Neural-network predictions for materials that may not exist (not calculations):

ML-r2SCAN run on Sr10Mg2Zn3O15 [P2/m], temperature: 300 finished: average lattice thermal conductivity κL at room temperature without isotope scattering (Boltzmann transport equation, r2SCAN) = 2.33 W/mK
ML-r²SCAN+rVV10 run on Al1 As2 Li1 [Pca2_1], at 300 K finished: isotopically pure κph = 3.9 W/mK
ML-r²SCAN+rVV10 run on Mg1 Rb2 Sn1 Te4 [I-42m] finished: average lattice thermal conductivity κL at room temperature without isotope scattering (Boltzmann transport equation, r2SCAN) = 1.22 W/mK
ML-r²SCAN+U run on RaCo3V2O8(OH)2 [R-3m], at 300 K finished: isotopically pure κph = 3.3 W/mK
ML-r2SCAN run on ordered K0.5Na0.5SnF3 [R3] finished: average lattice thermal conductivity κL at room temperature without isotope scattering (Boltzmann transport equation, r2SCAN) = 0.82 W/mK
ML-r²SCAN+rVV10 run on Al1 Ga2 P2 Sb1 [C2/c], at 300 K finished: isotopically pure κph = 24.9 W/mK
ML-r2SCAN run on malayaite (CaSnSiO5), at 300 K finished: isotopically pure κph = 2.44 W/mK
ML-r²SCAN+rVV10 run on BaSeS3 [Pnma], at 300 K finished: isotopically pure κph = 1.20 W/mK